compound; symmetry; case; method; result
La3Pt2Au2Si4 (lanthanum platinum gold silicide); P31m, no. 157; -; ML-DFT-r2SCAN; sunlight absorbed by an opaque piece 49.3 %
BeZnS2 (beryllium zinc sulfide); R3m, no. 160; -; ML-r2SCAN with spin–orbit coupling; conduction spin splitting 0.0 meV
ordered ScAl0.5Ga1.5; P3m1, no. 156; -; ML-DFT-r2SCAN; interband ε2 (1.25 eV) 29.2
Sr-Zn-Sn compound SrZn2Sn2; P4/nmm, no. 129; -; ML-DFT-r2SCAN; interband ε2 (1.25 eV) 11.1
Al-In-Ga-Pt compound Al5In2Ga2Pt8; P3m1, no. 156; -; ML-DFT-r2SCAN; lowest plasmon 16.7 eV
Fe-Pd-Pt compound Fe4PdPt15; P4/mmm, no. 123; -; ML-DFT-r2SCAN; Poisson ratio 0.342
film of I4/mmm BaO2(001) on Pm-3m Ca3SnO(110); -; -; ML-r2SCAN+rVV10; shortest distance across 2.16 Å
Np2SnN (neptunium tin nitride); R3m, no. 160; -; ML-DFT-r2SCAN; permittivity at 633 nm (ε2) 18.9
Ga4Sb3As; P-43m; Al on Ga's site; ML-r2SCAN+rVV10, against HSE06's band edges; defect's deepest level, from the nearer band edge 0.082 eV
YPt2Hf10; Cmcm; -; ML-DFT-r2SCAN; hydrostatic bulk modulus 119 GPa
BaPt2BiSb (barium platinum bismuth antimonide); P2_1/m, no. 11; -; ML-r2SCAN+rVV10; rms Fermi velocity 5.68 ×10⁵ m/s
Nb4Mo2Ga3C3 (niobium molybdenum gallium carbide); C2/c, no. 15; -; ML-DFT-r2SCAN; resistivity times mean free path along worst axis 39.3 ×10⁻¹⁶ Ω m²
Sc4Pd2CuAl; R-3m; -; ML-DFT-r2SCAN; mean interband ε2 from 800 to 2500 nm 26.6
W-Ta-Ru compound WTa6Ru2; C2/m, no. 12; -; ML-DFT-r2SCAN; elastic constant (C11) 389 GPa
NaCeCuS3; Cmcm; -; ML-r2SCAN+rVV10; estimated least direct gap with spin-orbit coupling 0.72 eV
CaLaCuTe3 (calcium lanthanum copper telluride); P2_1/m, no. 11; -; ML-DFT-HSE06; estimated least direct gap with spin-orbit coupling 0.95 eV